According to ML-r²SCAN, MgZn2Te2Mo2 (Cmmm) has an interband ε2 at 3 eV of 17.1.
At the ML-r²SCAN level, Sr3Hf2Al6SnPd9 (R-3, rhombohedral) shows an interband ε2 at 3 eV of 8.3.
According to ML-r²SCAN, Y5GeAl4 (P4/mmm, tetragonal) has an interband ε2 at 3 eV of 15.0.
According to ML-r²SCAN, Mg2PdZn5 (I4/mmm, tetragonal) has an interband ε2 at 3 eV of 8.6.
According to ML-r²SCAN, Ca2Au2Ge3 (Cmcm, orthorhombic) has an interband ε2 at 3 eV of 16.1.
According to ML-r²SCAN, V2TiRh3 (Cmmm, orthorhombic) has an interband ε2 at 3 eV of 25.2.
At the ML-r²SCAN level, Sc3NiAu2 (P4/mmm, tetragonal) shows an interband ε2 at 3 eV of 8.6.
According to ML-r²SCAN, Sr2GeAu3 (Cmmm) has an interband ε2 at 3 eV of 7.9.
At the ML-r²SCAN level, CaSc2MgPd4 (R-3m, rhombohedral) shows an interband ε2 at 3 eV of 6.60.
At the ML-r²SCAN level, Nd3Y3Mg23 (R3m, rhombohedral) shows an interband ε2 at 3 eV of 10.0.
At the ML-r²SCAN level, BaMg4In6 (P-6m2, hexagonal) shows an interband ε2 at 3 eV of 9.5.
At the ML-r²SCAN level, Ba4Y2ZnNi10Sn3 (I4/mmm) shows an interband ε2 at 3 eV of 8.5.
At the ML-r²SCAN level, FeSb4Pd4Au6 (I4/mmm, tetragonal) shows an interband ε2 at 3 eV of 11.6.
According to ML-r²SCAN, Sc3TiGa3Ge2 (P-62m) has an interband ε2 at 3 eV of 18.8.
According to ML-r²SCAN, RhGa2 (R-3m) has an interband ε2 at 3 eV of 11.6.
According to ML-r²SCAN, Zr3NbNi2 (P4/mmm, tetragonal) has an interband ε2 at 3 eV of 14.1.